Surrogate-model predictions

| compound | method | remark | W_sep [J/m^2] |
|---|---|---|---|
| Ti-terminated 211 MAX-structured Ti2GaC (0001)–Os (0001) interface | surrogate r²SCAN+rVV10 | this method has passed no lab check, and failed one on pairs that react | 5.77 |
| rutile-structured IrO2 (101)–Bi (0001) interface | surrogate r²SCAN+rVV10 | this method has passed no lab check, and failed one on pairs that react | 1.08 |
| P63/mmc V2AlC(10-10) on P4/mmm CoPt(001) | surrogate r²SCAN+rVV10 | - | 3.29 |
| TaP (001) [I41md] deposited on KMgH3 (110) [Pm-3m] | surrogate r²SCAN+rVV10 | this method failed a lab check: work of separation | 2.52 |
| Mg2Ge (110) [Fm-3m] deposited on C (111) [Fd-3m] | surrogate r²SCAN+rVV10 | - | 3.01 |
| LaCuO3 (11-20) [R-3c] deposited on CuBSe2 (101) [I-42d] | surrogate r²SCAN+rVV10 | this method failed a lab check: work of separation | 1.42 |
| Ru2Si (001) [Pnma] deposited on BaO (100) [Fm-3m] | surrogate r²SCAN+rVV10 | this method failed a lab check: work of separation | 1.49 |
| SrPd2 (100) [Fd-3m] deposited on CoGe (001) [C2/m] | surrogate r²SCAN+rVV10 | - | 2.94 |
| YSi2 (10-11) [P6/mmm] deposited on YbSi2 (10-11) [P6/mmm] | surrogate r²SCAN+rVV10 | - | 1.71 |
| InBi (102) [P4/nmm] deposited on Ti2AlN (10-10) [P63/mmc] | surrogate r²SCAN+rVV10 | - | 1.37 |
| NbSe2 (0001) [P63/mmc] deposited on LaOS (110) [Cmce] | surrogate r²SCAN+rVV10 | this method failed a lab check: work of separation | 0.63 |
| C40-structured NbSi2 (11−21)–In (101) interface | surrogate r²SCAN+rVV10 | this method has passed no lab check, and failed one on pairs that react | 1.88 |